ML-r2SCAN meta-GGA gives LiNb₂ (C2/m) a θ_Debye of 300 K. ML-r2SCAN meta-GGA predicts that HoPd₂Si₂ (I4/mmm) has a density of 8.6 g cm⁻³. ML-r2SCAN+rVV10 gives Na₂Ga₂GeSe₆ (Fdd2) an energy offset of the second conduction band from the first of 0.2 eV. ML-r2SCAN meta-GGA predicts that Ba₂In₂Zn (C2/m) has a max. plasma freq. of 3.0 eV. ML-r2SCAN+rVV10 predicts that Rb₃UGe₂O₆ (C2/m) has a VB1–VB2 splitting in the spin channel of the VBM of 0.24 eV. ML-r2SCAN+rVV10 gives ordered Cd₀.₂₅Zn₀.₇₅P₂ (C2) a cohesive energy of 3.1 eV per atom. ML-r2SCAN meta-GGA gives Ba4Se3S (R3m) a phonon contribution to the Helmholtz free energy (T = 1000 K) of -520 meV per atom. ML-r2SCAN+rVV10 gives CdGe₂As₂ (R3̄m) a single-crystal elastic constant C12 of 47 GPa.